These calculated values have been blurred a little, so none is exact

When Al on Zr's site next to F on O's site in monoclinic ZrO2 [P21/c] is calculated with approximate HSE (remark: the host may rearrange around Al_Zr(+1)), the binding energy of the complex (energy released on pairing) for Fermi level at the host's own trapped hole's level is -0.97 eV.
When carbon incorporated on the nitrogen sublattice paired with an interstitial fluorine atom in wurtzite gallium nitride [No. 186] is calculated with approximate HSE (remark: C_N–F_i can rearrange into a lower defect; F_i can rearrange into a lower defect), the binding energy of the complex (energy released on pairing) for neutral defects is 2.22 eV.
When scandium incorporated on the silicon sublattice paired with a vacancy on the carbon sublattice in 4H-silicon carbide is calculated with approximate HSE, the binding energy of the complex (energy released on pairing) for Fermi energy at mid-gap is 2.12 eV.
We ran approximate HSE on silicon incorporated on the hafnium sublattice paired with an interstitial lithium atom in m-hafnium oxide and found that its binding energy of the complex (energy released on pairing) for neutral defects is 1.51 eV.